A machine-learned model estimated all of the following values to approximate the stated functional; they are not calculations or measurements. Some random noise has been added.

In surrogate r2SCAN, the solute segregation energy (energy with the dopant at its preferred interface site less that with it in the semiconductor) associated with an extra Mn atom between lattice sites at the junction of Re and SiGe(110) (remark: an idealized interface) is -2.9 eV.
With surrogate r2SCAN, the segregation energy (best interface site versus semiconductor bulk, negative values favour pile-up) for an interstitial Ru atom at the buried interface of alpha-FeSi2-covered Si(001) (remark: an idealized interface) is -2.99 eV.
For a system consisting of a single Cu interstitial at the interface of Si(110) with an overlayer of CaGe (remark: an idealized interface), the surrogate r2SCAN segregation energy per dopant atom is -1.6 eV.
The entry for As substituting for Si at the interface between Ca and Si(110) (remark: an idealized interface) records the surrogate r2SCAN segregation energy (negative when the best interface site is more stable than a site inside the semiconductor) as about -1.67 eV.
Surrogate r2SCAN puts the segregation energy (negative when the best interface site is more stable than a site inside the semiconductor) for a single W interstitial at the plane of contact between Hf (hcp) and Si(110) (remark: an idealized interface) at -3.9 eV.
We consider an extra Cu atom between lattice sites placed at the Sr5Ge3 (relaxed from COD 8101451)-on-Si(110) interface (remark: an idealized interface), for which the surrogate r2SCAN energy of segregation (dopant at the optimal interface site minus dopant in the semiconductor) is about -1.5 eV.
Entry for the Mn interstitial at the buried interface of HfGe-covered Si(110) (remark: an idealized interface): surrogate r2SCAN interface segregation energy = -3.4 eV.
At the surrogate r2SCAN level, the best-site segregation energy (interface minus semiconductor interior) for interstitial Mo at the junction of Gd5Si3 and Si(111) (remark: an idealized interface) is -2.2 eV.
Note on an extra vanadium atom between lattice sites where La5Si3 (relaxed from COD 1531377) meets Si(001) (remark: an idealized interface): segregation energy with surrogate r2SCAN is about -1.7 eV.
Going by surrogate r2SCAN, the interface segregation energy (referenced to the dopant inside the semiconductor, negative if the best interface site attracts it) for LaGa2 on Si(110) with an extra Li atom between lattice sites at the interface (remark: an idealized interface) should be -0.73 eV.
For the interfacial segregation energy of substitutional Be located at the SiGe3(001)/amorphous Y0.9Hf0.1O1.55 boundary (remark: an idealized interface; a learned potential made the glass), surrogate r2SCAN yields about -0.4 eV.
